Predictions of a model fitted to DFT for real and hypothetical materials.

When La21Sc3As4S28 (#1) is calculated with ML-r2SCAN, the K is 68 GPa.

When Rh5AuSe8 (#216) is calculated with ML-r2SCAN, the K is 108 GPa.

We ran ML-r2SCAN on SiPd2Au2 (P21) and found that its K is 147 GPa.

When MgNi2PO6 (#1) is calculated with ML-r2SCAN+U, the K is 178 GPa.

We ran ML-r2SCAN on CdBe3S4 (#215) and found that its K is 86 GPa.

We ran ML-r2SCAN on Co16Se7 (#217) and found that its K is 99 GPa.

When MgAl2F8 (C2/m) is calculated with ML-r2SCAN, the K is 87 GPa.

When CrFeB6Ru17O9 (#8) is calculated with ML-r2SCAN, the K is 247 GPa.

We ran ML-r2SCAN+rVV10 on Ca4SnGeAs2N2 (C222) and found that its K is 60 GPa.

When RhSbS (Pbca) is calculated with ML-r2SCAN+rVV10, the K is 128 GPa.

When HfPd7 (I4/mmm) is calculated with ML-r2SCAN, the K is 186 GPa.

We ran ML-r2SCAN on Mn3In2Au (P-3m1) and found that its K is 82 GPa.

We ran ML-r2SCAN on Al3ZnSi4RhAu3 (#216) and found that its K is 128 GPa.

We ran ML-r2SCAN on Te4PdAl (#124) and found that its K is 45 GPa.

When Sc4SiC2Sb (#187) is calculated with ML-r2SCAN, the K is 110 GPa.

We ran ML-r2SCAN on Cr8GaGeAs2C4 (#187) and found that its K is 140 GPa.

When Zr16CuSb2As11 (#189) is calculated with ML-r2SCAN, the K is 128 GPa.

We ran ML-r2SCAN on Y15Al9Fe5As6C10 (#189) and found that its K is 106 GPa.

We ran ML-r2SCAN on Mn5La6 (#12) and found that its K is 33 GPa.

We ran ML-r2SCAN+U on Ca2SnAlO6 (P21/c) and found that its K is 158 GPa.

When GdNb3O9 (#12) is calculated with ML-r2SCAN, the K is 171 GPa.

When BCdSb (F-43m) is calculated with ML-r2SCAN, the K is 77 GPa.

When Ti3TaNi2 (P4/mmm) is calculated with ML-r2SCAN, the K is 160 GPa.

When Sc2YHg3 (#123) is calculated with ML-r2SCAN, the K is 77 GPa.